TlGe (Pmma), (012) slab / ML-r2SCAN / γ_surf: 0.33 J m-2
Ru3IrFeSn3 (R3), (11-23) surface / ML-r2SCAN / γ_surf: 1.61 J m-2